## YPtSn (Pnma)
ML-r²SCAN results
Young's modulus of elasticity: 122 GPa

## AuRh$_4$Al$_5$ (P4/mmm)
ML-r²SCAN results
visible light transmittance of a 10 nm film: 35.3 %

## As$_{15}$Al$_4$Si (P4/mmm)
ML-r²SCAN results
CIELAB lightness L*: 75.0

## In$_2$TeSe$_4$ (I4/m), at 300 K
ML-r²SCAN+rVV10 results
heat-capacity-weighted anharmonic phonon linewidth as a percentage of frequency: 1.83